Rough figures, taken from calculations and perturbed at random.

Approximate HSE06 | a B-on-N antisite complexed with a B-on-N antisite in h-BN (P63/mmc, hexagonal) | pairing energy (neutral pair from neutral constituents, positive if bound) | 3.00 eV
The table lists the approximate r²SCAN three-dimensional migration energy for Si diffusing interstitially in fluorite-type CaF2 (net charge 0) as about 0.7 eV.
The valence band step from WSi2N4 to HfSe2 that approximate r2SCAN+rVV10 with HSE06 band edges assigns to the 2D heterostructure WSi2N4/hafnium diselenide (remark: this method failed a lab check: barrier for holes) is 0.0 eV.
The approximate HSE06 number for the pairing energy (neutral pair from neutral constituents, positive if bound) of a Si-on-Hf antisite complexed with N on the O site in hafnon (HfSiO4) is 0.70 eV.
The (−/0) defect level above the top of the valence band obtained with approximate r²SCAN for Ga on the Si site complexed with Al on the Si site in α-quartz SiO2 is about 0.6 eV.
The segregation energy with respect to a bulk site for the antimony dopant replacing silicon at site 8 of atomic plane 5 (coordinated by 4 Si) at the interface between silicon and amorphous Ti0.50Si0.50, wide sample 1, according to approximate r2SCAN (VASP, unrelaxed), is -0.38 eV.
For reference, the approximate r2SCAN (Ansatz, unrelaxed) change in electron Schottky barrier height for B-doped a-Zr0.50Si0.50/Si contact sample 3 (dopant on Si site 2, layer 1, coordination: 1 Zr + 3 Si) is about 0.25 eV.
In this work, the metastable (4+/5+) defect level above the top of the valence band for N on O's site in HfZrO4 (Pc, an ordered alloy) (remark: the host may rearrange around N_O(+5); N_O(+5) may not be converged) at the approximate PBE0 level is 1.5 eV.
Density functional theory with approximate dielectric-dependent hybrid+SOC puts the conduction band step from β-Al0.75In0.5Ga0.75O3 to β-Al0.5Ga1.5O3 for the junction between β-Al0.75In0.5Ga0.75O3 and β-Al0.5Ga1.5O3 (substrate: β-Ga2O3(010)) at 0.3 eV.
The value we adopt for the approximate HSE06+SOC valence band step from Hg0.5625Mg0.4375S to MgS0.875Te0.125 of MgS0.875Te0.125/Hg0.5625Mg0.4375S on GaAs(001) is -0.12 eV.
Approximate HSE06 pairing energy (neutral pair from neutral constituents, positive if bound) for C on the Si site complexed with As on the Si site in low quartz (SiO2): about 0.72 eV.
The entry for sodium in platinum at 550 K records the approximate r²SCAN intergranular segregation free energy as about -0.4 eV.
